formula & functional & remark & unrelaxed W$_{sep}$ [J/m²] \\
\hline
Ru$_3$Rh gate on amorphous HfO$_2$, with 2 interfacial O atoms per nm² & ML-DFT-r2SCAN & a learned potential made the glass & 2.0 \\
Mg$_3$La gate on amorphous HfSiO$_4$ & ML-DFT-r2SCAN & a learned potential made the glass & 1.9 \\
largely disordered NiSc gate on amorphous Al$_2$O$_3$ & ML-DFT-r2SCAN & a learned potential made the glass & 4.2 \\
crystalline HfNbN$_2$ gate on amorphous ZrO$_2$ & ML-DFT-r2SCAN & a learned potential made the glass & 1.8 \\
Ni3Zr on amorphous ZrO2 & ML-DFT-r2SCAN & a learned potential made the glass & 3.0 \\
Be$_3$Pt gate on amorphous HfSiO$_4$ & ML-DFT-r2SCAN & a learned potential made the glass & 2.4 \\
Sb3Sr on amorphous SiO2 & ML-DFT-r2SCAN & a learned potential made the glass & 0.8 \\
Ti$_3$Ag gate on amorphous Al$_2$O$_3$ & ML-DFT-r2SCAN & a learned potential made the glass & 2.4 \\
OsY on amorphous HfSiO4 & ML-DFT-r2SCAN & a learned potential made the glass & 2.2 \\
crystalline Cr on amorphous HfSiO4 with 4.5 O/nm² between them & ML-DFT-r2SCAN & a learned potential made the glass & 1.4 \\
MgTi on amorphous HfO2 with 7 O/nm² between them & ML-DFT-r2SCAN & a learned potential made the glass & 3.3 \\
V$_3$Ir gate on amorphous Al$_2$O$_3$ & ML-DFT-r2SCAN & a learned potential made the glass & 2.7 \\
La gate on amorphous ZrO$_2$ & ML-DFT-r2SCAN & a learned potential made the glass & 3.9 \\
Si$_3$Rh gate on amorphous ZrO$_2$ & ML-DFT-r2SCAN & a learned potential made the glass & 2.0 \\
Ba$_3$Pt gate on amorphous HfSiO$_4$ & ML-DFT-r2SCAN & a learned potential made the glass & 2.2 \\
crystalline Pb$_3$TaC$_4$ gate on amorphous HfO$_2$, with 2 interfacial O atoms per nm² & ML-DFT-r2SCAN & a learned potential made the glass & 1.9 \\